Surrogate-model predictions

ML-predicted HSE06 predicts that the (Bi_C–Sc_Si) defect complex in 4H-silicon carbide has a binding energy (positive if they attract) (Bi_C(-1) + Sc_Si(-1) → Bi_C–Sc_Si(-2)) of 0.04 eV.